Estimated by a model fitted to DFT

estimated HSE06 run on HfO2 [Pca21], As on O's site next to N on O's site (remark: shallow levels aren't counted) finished: thermodynamic charge transition level (+2/0) from the valence band = 2.61 eV